1. Tc2Tl2NaKF12 [P-31c]: ML-DFT-r2SCAN hole mass 26.5 m_e
2. C11H20Cl3NO3 [P21]: ML-r2SCAN+rVV10 hole mass 14.1 m_e
3. C12H18 [R-3]: ML-r2SCAN+rVV10 hole mass 3.5 m_e
4. Pb3O2F4 [P-1]: ML-r2SCAN+U hole mass 4.1 m_e
5. Ba2AlNbO6 (barium aluminum niobate) [R-3m]: ML-DFT-r2SCAN hole mass 2.34 m_e
6. RhMgF5 [C2/c]: ML-r2SCAN+rVV10 hole mass 5.5 m_e
7. SnNi2PbO6 [R3]: ML-r2SCAN+U hole mass 5.7 m_e
8. NiCaSrBaAs4O14 [R3m]: ML-r2SCAN+U hole mass 6.6 m_e
9. Li2LaGaS4 [I-4]: ML-DFT-r2SCAN hole mass 0.86 m_e
10. KHo(SO4)2·H2O [P21/c]: ML-DFT-r2SCAN hole mass 21.1 m_e
11. PtRbNaSe2 [Imm2]: ML-r2SCAN+rVV10 hole mass 1.27 m_e
12. C8H6CuAs8 [C2/c]: ML-r2SCAN+rVV10 hole mass 3.8 m_e